To the reader: each result here is what a machine-learned model estimates the named functional would give, not a calculation or measurement. Some random noise has been added.

Estimated relaxed separation energy per unit area for the Ga(010)/WSi-ended W5Si3-type W5Si3(110) boundary decorated with O at 0.57 monolayer coverage (remark: not checked against measurements) (ML-r2SCAN): 2.0 J/m2.
We consider an overlayer of Au(111) on Co-ended FeSi-type CoSi(111) with H at 1/2 monolayer coverage at the buried interface (remark: not checked against measurements), for which the ML-r2SCAN relaxed work of separation (cost per unit area of detaching the film, with the impurity on the more favourable face) is 1.05 J/m2.
ML-r2SCAN+rVV10 relaxed work of adhesion for Sn(100) deposited over Cl at an areal density of 8.2 nm^-2 on V-ended cubic perovskite-type SrVO3(001) (remark: this method has passed no lab check, and failed one on pairs that react): 0.9 J/m².
Checked the ML-r2SCAN+rVV10 film-substrate work of separation (including relaxation, with the impurity remaining on the surface where it is more stable) for MoB2(10-14) (rhombohedral MoB2 structure) covered first with 7.1 B atoms per square nanometre and then with Au(001) (remark: this method has passed no lab check, and failed one on pairs that react) and got about 2.8 J/m².
For Zn(0001)/β-gallia-type Ga2O3(100) with an amount of Ti equivalent to 0.50 ML between film and substrate (remark: this method failed a lab check: a work of adhesion's change between two substrates), ML-r2SCAN+rVV10 gives the relaxed film-substrate work of separation as 1.77 J/m2.
The relaxed separation work obtained with ML-r2SCAN for a film of Ru(0001) on Ti-ended PbTiO3(100) (tetragonal perovskite structure) with a sheet density of 2.3e14 C atoms per cm² at the interface (remark: not checked against measurements) is about 1.0 J/m2.
With the ML-r2SCAN+rVV10 functional, the work of separation after relaxation for a layer of Ni(001) on a substrate of HfO2(001) (baddeleyite structure) with an amount of Al equivalent to 2/3 ML sandwiched between them (remark: this method failed a lab check: a work of adhesion's change between two substrates) works out to 2.2 J/m².
ML-r2SCAN predicts the relaxed separation work (lower of the values for leaving the impurity on the film or on the substrate) for Ir(111) deposited over Mn at 1/3 monolayer coverage on OsB2(110) (ruthenium diboride structure) (remark: not checked against measurements) to be 3.51 J/m².
For the Zn(0001)/NbB(111) (CrB structure) stack with 6.1 atoms of B per square nanometre between the layers (remark: this method has passed no lab check, and failed one on pairs that react), ML-r2SCAN+rVV10 gives the film-substrate work of separation (including relaxation, with the impurity remaining on the surface where it is more stable) as about 2.13 J/m².
Estimated work of separation (relaxed, with the impurity staying on whichever surface gives the lower energy) for HfN(001) (rock salt structure) coated with Sn(100), with a sheet density of 9.8e14 B atoms per cm² at the boundary (remark: not checked against measurements) (ML-r2SCAN): 1.2 J/m².
What does ML-r2SCAN give for the work of separation (relaxed, with the impurity staying on whichever surface gives the lower energy) of an overlayer of Re(0001) on AlN(11-20) (wurtzite structure) with a sheet density of 8.7e14 B atoms per cm² at the buried interface (remark: not checked against measurements)? about 3.1 J/m².
